amorphous Mo<sub>66</sub>Ti<sub>20</sub>Si<sub>14</sub> (at.%) by ML-DFT (r2SCAN) (remark: a learned potential made the glass) → density (d) 8.12 g/cm³
amorphous Sr<sub>36</sub>Sn<sub>32</sub>Si<sub>21</sub>Se<sub>11</sub> (at.%) by ML-r2SCAN+rVV10 (remark: a learned potential made the glass) → density (d) 4.62 g/cm³
amorphous Fe<sub>30</sub>Co<sub>22</sub>B<sub>20</sub>P<sub>28</sub> (at.%) by ML-DFT (r2SCAN) (remark: a learned potential made the glass) → density (d) 6.43 g/cm³
amorphous Si<sub>0.63</sub>B<sub>0.14</sub>Sr<sub>0.13</sub>Al<sub>0.1</sub>O<sub>1.23</sub>N<sub>0.347</sub> by ML-r2SCAN+rVV10 (remark: a learned potential made the glass) → density (d) 2.76 g/cm³
amorphous Ti72Zr28 oxide by ML-r2SCAN+rVV10 (remark: a learned potential made the glass) → density (d) 4.42 g/cm³
amorphous (Al<sub>2</sub>O<sub>3</sub>)<sub>0.429</sub>(HfO<sub>2</sub>)<sub>0.471</sub>(TiO<sub>2</sub>)<sub>0.1</sub> by ML-r2SCAN+rVV10 (remark: a learned potential made the glass) → density (d) 5.75 g/cm³
amorphous (Al<sub>2</sub>O<sub>3</sub>)<sub>0.429</sub>(HfO<sub>2</sub>)<sub>0.413</sub>(Y<sub>2</sub>O<sub>3</sub>)<sub>0.159</sub> by ML-r2SCAN+rVV10 (remark: a learned potential made the glass) → density (d) 5.55 g/cm³
amorphous Ni<sub>45</sub>Hf<sub>36</sub>N<sub>19</sub> (at.%) by ML-DFT (r2SCAN) (remark: a learned potential made the glass) → density (d) 11.56 g/cm³